Calculated results with some random noise added

Calculations on the Cl_C-Si_C complex in 4H-SiC [P63mc] with approximate HSE06 yield an energy of the +1/0 transition below the conduction band bottom of 0.87 eV.
Calculations on Be_int with charge +2 in HfO2 [Pca21] (polar orthorhombic) with approximate HSE06 yield an energy barrier for diffusion (excluding formation) (along [0 0 1]) of 1.06 eV.
With approximate HSE06, we obtain for C on O's site next to Ge on Si's site in low quartz (SiO2) (remark: C_O–Ge_Si(+3) can rearrange into a lower defect; C_O–Ge_Si(+3) has rearranged away from the named sites; C_O–Ge_Si(+3) may not be converged; C_O–Ge_Si can rearrange into a lower defect; the host may rearrange around C_O–Ge_Si(+3)) a binding energy (positive if they attract) (C_O(+2) + Ge_Si(0) + h⁺ → C_O–Ge_Si(+3)) of 1.67 eV.
Calculations on the nearest-neighbour configuration of F occupying one O site and substitutional C on the O site in monoclinic Ga2O3 with approximate HSE06 yield a Fermi-level-dependent binding energy at the conduction band's bottom of 1.82 eV.